Estimates for ideal, clean interfaces

We ran ML-r2SCAN+rVV10 on CuSe₂(001) [Pnnm] deposited on PdCu₃(110) [Pm3̄m] and found that its work of separation per unit area is 2.11 J/m2.
When BiFeO₃(112̄0) [R3c] deposited on CaGeN₂(001) [I4̄2d] is calculated with ML-r2SCAN+rVV10, the work of separation per unit area is 2.62 J/m2.
When IrO₂(110) [P4₂/mnm] deposited on TlF(001) [Pbcm] is calculated with ML-r2SCAN+rVV10 (remark: this method failed a lab check: work of separation), the work of separation per unit area is 1.01 J/m2.
When TaP(101) [I4₁md] deposited on PtAs₂(110) [Pa3̄] is calculated with ML-r2SCAN+rVV10 (remark: this method failed a lab check: work of separation), the work of separation per unit area is 2.75 J/m2.
We ran ML-r2SCAN+rVV10 on I4/mmm WSi2(101) on P63/mmc Co(10-10) and found that its work of separation per unit area is 4.12 J/m2.
We ran ML-r2SCAN+rVV10 on Nb₄AlC₃(0001) [P6₃/mmc] deposited on Ta₂Si(101) [I4/mcm] and found that its work of separation per unit area is 4.35 J/m2.
We ran ML-r2SCAN+rVV10 on VB₂(101̄2) [P6/mmm] deposited on V₃B₄(110) [Immm] and found that its work of separation per unit area is 4.5 J/m2.
We ran ML-r2SCAN+rVV10 on LaCuO₃(101̄4) [R3̄c] deposited on GeSe(001) [Pnma] (remark: this method failed a lab check: work of separation) and found that its work of separation per unit area is 1.44 J/m2.
When Y₃Ge₄(001) [Cmcm] deposited on WC(101̄1) [P6̄m2] is calculated with ML-r2SCAN+rVV10, the work of separation per unit area is 3.41 J/m2.
We ran ML-r2SCAN+rVV10 on Co(0001) on a WSi₂(101) (molybdenum disilicide type) substrate (remark: this method has passed no lab check, and failed one on pairs that react) and found that its interface separation energy is 4.21 J/m2.
We ran ML-r2SCAN+rVV10 on Ru(101̄1) [P6₃/mmc] deposited on Si₂N₂O(100) [Cmc2₁] (remark: this method failed a lab check: work of separation) and found that its work of separation per unit area is 2.78 J/m2.
When V₃Ge(110) [Pm3̄n] deposited on LiZnN(110) [F4̄3m] is calculated with ML-r2SCAN+rVV10 (remark: this method failed a lab check: work of separation), the work of separation per unit area is 3.46 J/m2.